# Machine-learning estimates for materials that may not exist

1. orthorhombic Mg2SiO4(100)/cubic TlCl(100) interface, fit 2: ML-r2SCAN+rVV10 with HSE06 band edges ΔE_v (Mg2SiO4 relative to TlCl) -1.56 eV
2. BaBiO2Br in Cmcm, Ba vacancy: ML-DFT-HSE06 (remark: further charges may be stable) (-/0) charge transition level above the VBM 0.77 eV
3. LiIn(CO3)2 in R-3, O vacancy: ML-DFT-HSE06 (remark: further charges may be stable) (0/+) charge transition level above the VBM 2.45 eV
4. 1L WSi2N4/Td-WTe2 interface: ML-r2SCAN+rVV10 with HSE06 band edges (remark: this method failed a lab check) n-type barrier height 1.58 eV
5. Ir(001) on LiCl(001) (rock salt structure): ML-r2SCAN+rVV10 with HSE06 band edges n-type barrier height 4.24 eV
6. monoclinic MgGeO3(11-1)/orthorhombic CaH2(100): ML-r2SCAN+rVV10 (remark: this method failed a lab check) work of separation 1.47 J/m2
7. RbAg5 in Amm2: ML-DFT-r2SCAN Drude plasma frequency 5.16 eV
8. Y2Mn8Nb3C9 in No. 12, (201) facet: ML-DFT-r2SCAN γ_surf 1.87 J/m2
9. Al0.125Ga0.875As/GaP on GaAs(001): ML-HSE06 with spin–orbit coupling (remark: this method failed a lab check) ΔE_c (GaP relative to Al0.125Ga0.875As) -0.06 eV
10. Li8O(SO4)3 in No. 226: ML-DFT-r2SCAN B_0 53 GPa
11. SnSi26C27 in No. 216, (100) facet: ML-DFT-r2SCAN γ_surf 3.57 J/m2
12. CrVO4 in I41md, (001) surface: ML-r2SCAN+U ionisation energy 6.32 eV
13. Li2In3SbO8 in No. 166: ML-r2SCAN and HSE06 static dielectric constant 9.3
14. CuBe2GaSe4 in No. 121, (001) facet, from the bulk band edges: ML-DFT-HSE06 ionisation energy 5.54 eV
15. interface of In0.5Ga0.5As0.5625Sb0.4375 with In0.6875Al0.125Ga0.1875As on AlSb(001): ML-HSE06 with spin–orbit coupling (remark: this method failed a lab check) ΔE_c (In0.6875Al0.125Ga0.1875As relative to In0.5Ga0.5As0.5625Sb0.4375) -0.14 eV
16. ordered Sr0.5Ca0.5Ga in No. 63, (100) facet: ML-DFT-r2SCAN work function φ 3.06 eV
17. cubic MgTe2(100)/rhombohedral NaRhO2(0001): ML-r2SCAN+rVV10 (remark: this method failed a lab check) work of separation 0.61 J/m2
18. GeMo2O8 in No. 163, one germanium and one molybdenum atom with their lattice sites swapped, charge: 0: ML-r2SCAN+rVV10 site-exchange energy for two neighboring atoms 2.52 eV
19. a-(Ta2O5)0.561(SiO2)0.244(ZrO2)0.13(Al2O3)0.065: ML-DFT-r2SCAN (remark: a learned potential made the glass) static relative permittivity ε_r 14.3
20. YPd3Ge2 in C2/m: ML-DFT-r2SCAN Drude plasma frequency 2.94 eV
21. Ag3Cr in Pm-3m, Ag migration by the vacancy mechanism, path: the easiest: ML-r2SCAN on a learned potential's paths barrier height for migration 0.50 eV
22. Ba5Ir2O9Br2 in No. 194: ML-DFT-r2SCAN (remark: without LO-TO splitting) highest optical phonon frequency at Γ 783 cm-1
23. tetragonal Th2N2Te(102)/rhombohedral NaLuS2(10-14) interface: ML-r2SCAN+rVV10 with HSE06 band edges ΔE_v (Th2N2Te relative to NaLuS2) 1.44 eV
24. AgNbO3/KNb0.5Sb0.5O3 on PbSn0.75Ti0.25O3(001): an ML model of a dielectric-dependent hybrid with spin–orbit coupling (remark: this method failed a lab check) ΔE_v (AgNbO3 relative to KNb0.5Sb0.5O3) 0.99 eV
25. interface of SrZr0.75Ti0.25O3 with SrZrO3 on Sr0.5Pb0.5Zr0.5Sn0.5O3(001): an ML model of a dielectric-dependent hybrid with spin–orbit coupling (remark: this method failed a lab check) ΔE_c (SrZrO3 relative to SrZr0.75Ti0.25O3) 0.95 eV
26. Ni2Ta9Se6 in No. 37, (110) facet: ML-DFT-r2SCAN γ_surf 0.66 J/m2
27. Cs4Re2O9 in No. 85, (001) facet: ML-r2SCAN+rVV10 ionisation energy 4.83 eV
28. CaPdGeO5 in No. 15: ML-DFT-r2SCAN hole effective mass m_p* 2.03 mₑ
29. TmHO in No. 63: ML-DFT-HSE06 (remark: 4f levels left out) estimated electronic band gap 4.33 eV
30. InCoHg3O6 in No. 2: ML-DFT-HSE06 high-frequency dielectric constant 5.16
31. a-Ge10Sb7Te77S6: ML-r2SCAN+rVV10 (remark: a learned potential made the glass) Young's modulus 19.6 GPa
32. Y3Pd2Ge4 in No. 12, (101) facet: ML-DFT-PBEsol work function φ 3.83 eV